Estimates for ideal, clean interfaces

## tetragonal TaAs(001) grown on cubic Pb(100)
ML-r²SCAN+rVV10 results
work of separation: 0.9 J/m²